Surrogate-model predictions

Q: What does surrogate r2SCAN give for interstitial Mo diffusion in TiO2 (I41/amd) (anatase, charge +2)?
A: The migration enthalpy is 1.5 eV.

Task: estimate the ML-estimated HSE06 result for a nearest-neighbor pair of germanium at a silicon site and substitutional beryllium on the silicon sublattice in β-Si3N4.
Answer: binding energy (positive if they attract) (Fermi level at the conduction band's bottom) -1.46 eV

Task: estimate the surrogate r2SCAN result for the -2 state of Sr_Zn bound to a nearest-neighbour Zn vacancy in ZnSe (F-43m) (zinc-blende).
Answer: kinetic barrier to long-range diffusion 1.84 eV

Q: What does surrogate HSE06 give for a N atom occupying an O site beside substitutional C on the Zr sublattice in HfZrO4 (Pc) (an ordered alloy)?
A: The energy released by the reaction C_Zr(0) + N_O(+3) → C_Zr–N_O(+3) is 3.04 eV.

Q: What does ML-predicted HSE06 give for an interstitial Fe atom in the first coordination shell of the Zr-on-La substitution in rhombohedral LaAlO3 (R-3c) (remark: shallow levels aren't counted)?
A: The location of ε(0/-1) above the valence band edge is 5.19 eV.

Task: estimate the ML-HSE06 result for Li on Al's site next to Zr on Al's site in α-Al2O3 (R-3c) (remark: shallow levels aren't counted).
Answer: +2/+1 thermodynamic level (from VBM) 0.27 eV

Task: estimate the ML-HSE06 result for an interstitial O atom as a nearest neighbour of a single As atom replacing O in polar orthorhombic HfO2 (Pca21).
Answer: binding energy for all-neutral constituents 2.38 eV

Q: What does surrogate HSE06 give for the S_Te-Ti_Zn pair in zinc-blende ZnTe?
A: The binding energy (positive if they attract) (Fermi level at the conduction band's bottom) is 0.33 eV.

Q: What does ML-predicted HSE06 give for a nearest-neighbor pair of cadmium substituting for zirconium and carbon substituting for oxygen in baddeleyite (ZrO2) (remark: shallow levels aren't counted)?
A: The E(-2/-4) − E_VBM is 3.65 eV.

Task: estimate the surrogate HSE06 result for Y occupying one B site and a single Sn atom replacing B side by side in h-BN.
Answer: binding energy for E_F pinned at the conduction band's bottom 0.48 eV

Task: estimate the ML-HSE06 result for Re on Si's site next to Sc on Si's site in alpha-quartz SiO2 (remark: shallow levels aren't counted).
Answer: E(+1/0) − E_VBM 2.61 eV

Q: What does ML-estimated r2SCAN give for P atom at an interstitial site carrying total charge +1 in Ga2O3 (β-phase)?
A: The activation energy for migration is 0.93 eV.

Task: estimate the surrogate HSE06 result for Be on Ge's site next to Pd on Si's site in SiGe, ordered as zinc blende (the real alloy is random).
Answer: fixed-charge binding energy (q = -2) 0.36 eV

Task: estimate the ML-predicted HSE06 result for Al on the Sc sublattice and Ni occupying one Sc site side by side in bixbyite Sc2O3.
Answer: complex binding energy for total charge +2 0.46 eV

Task: estimate the surrogate HSE06 result for O on N's site next to interstitial Na in wurtzite AlN (P63mc) (remark: shallow levels aren't counted).
Answer: thermodynamic charge transition level (+2/0) from the valence band 4.11 eV

Task: estimate the ML-HSE06 result for Cu(i), q = +1 in YF3 (Pnma) (orthorhombic).
Answer: long-range migration barrier 1.11 eV

Task: estimate the surrogate HSE06 result for a complex of a Cl interstitial and a Co interstitial in silicon.
Answer: binding energy associated with Cl_i(+1) + Co_i(+1) → Cl_i–Co_i(+2) 0.01 eV

Task: estimate the ML-predicted HSE06 result for the nearest-neighbour pair of substitutional Sc on the Si site and one Mn atom in place of a host Si atom in 4H-SiC.
Answer: binding energy of the 0 complex 0.62 eV

Q: What does surrogate HSE06 give for a nearest-neighbor pair of a Li_i interstitial and an O_N substitution in wurtzite GaN (P63mc)?
A: The fixed-charge binding energy (q = 0) is -0.33 eV.

Task: estimate the ML-predicted HSE06 result for Te on N's site next to interstitial Co in Si2N2O (Cmc21).
Answer: neutral-state association energy 1.97 eV

Task: estimate the ML-estimated HSE06 result for Cd on W's site next to interstitial H in bulk 2H-WSe2.
Answer: binding energy of the complex formed via Cd_W(-2) + H_i(0) → Cd_W–H_i(-2) 0.98 eV

Q: What does ML-estimated HSE06 give for Ag on La's site next to Zn on La's site in hexagonal La2O3?
A: The Fermi-level-dependent binding energy at the conduction band's bottom is -0.33 eV.

Task: estimate the estimated HSE06 result for germanium substituting for gallium paired with interstitial hydrogen in zinc-blende GaAs.
Answer: energy released by the reaction Ge_Ga(+1) + H_i(-1) → Ge_Ga–H_i(0) 0.75 eV

Task: estimate the ML-predicted HSE06 result for Cr at an interstitial site and Fe at an interstitial site on neighbouring sites in bixbyite In2O3 (Ia-3).
Answer: binding energy (attraction positive) for Cr_i(+2) + Fe_i(+1) → Cr_i–Fe_i(+3) -0.43 eV

Task: estimate the ML-predicted HSE06 result for the Ti_Cd-V_Te complex in zinc-blende CdTe (remark: shallow levels aren't counted).
Answer: +3/+2 level relative to the VBM 0.11 eV

Q: What does surrogate HSE06 give for Bi substituting for Ge with a single Ba atom replacing Ge as its nearest neighbour in Ge-I (remark: shallow levels aren't counted)?
A: The ε(0/-1) referenced to the valence band edge is 0.45 eV.

Q: What does surrogate HSE06 give for Hf on Mg's site next to Sc on Mg's site in MgO (Fm-3m) (remark: shallow levels aren't counted)?
A: The transition level above valence band (0/-1) is 6.39 eV.

Q: What does ML-predicted HSE06 give for a complex of a F interstitial and interstitial H in zincite (ZnO)?
A: The binding energy (positive if they attract) (F_i(-1) + H_i(+1) → F_i–H_i(0)) is 1.09 eV.

Task: estimate the ML-estimated HSE06 result for the first-neighbour pair formed by a single Ti atom replacing Ga and a single Ba atom replacing In in crystalline InGaZnO4, with Ga and Zn ordered in rows (remark: shallow levels aren't counted).
Answer: ε(+2/+1) − E_V 0.23 eV

Task: estimate the surrogate HSE06 result for the Sn_Y-W_Y complex in bixbyite Y2O3 (remark: shallow levels aren't counted).
Answer: ε(0/-1) referenced to the valence band edge 4.65 eV

Q: What does estimated r2SCAN give for mobile interstitial W in charge state +2 in rhombohedral LiTaO3?
A: The kinetic barrier to long-range diffusion is 2.3 eV.

Task: estimate the ML-estimated HSE06 result for the In interstitial in charge state +1 in BeO (wurtzite).
Answer: migration barrier 0.93 eV